Learned estimates of DFT results for materials that may not exist:

ML-r2SCAN run on Zr3Ti2B8Sb in P3m1 finished: net magnetic moment = 0.000 μB/atom
ML-r2SCAN run on YGaO3 in Pnma finished: vibrational free energy (600 K) = -45 meV/atom
ML-r2SCAN run on Rh5Au2Sn in I4/mmm finished: resistivity times mean free path along worst axis = 15.6 ×10⁻¹⁶ Ω m²
ML-r2SCAN shifted to the HSE06 gap run on Rb3K4AgF8 in C2/m finished: estimated onset above band gap = 1.499 eV